FeGe0.05Sb2Te0.95; ML-estimated phonon thermal conductivity; 2.75 W/m·K
P6 Pd1 Pt1; ML-estimated phonon thermal conductivity; 114 W/m·K